Surrogate-model predictions

P-43m Cu3TaTe4(100) on P4/nmm PbClF(001) by ML-predicted r²SCAN+rVV10 => work of separation 0.48 J m⁻²